{"compound": "Ag3NaS2", "space_group": "I4_1/a", "method": "ML-DFT-r2SCAN", "electron effective mass in the ab plane [m₀]": 0.31}
{"compound": "NH4Ni(HCO2)Br2", "space_group": "C2/c", "method": "ML-r²SCAN+U+rVV10", "κ_ph,min [W/mK]": 0.697}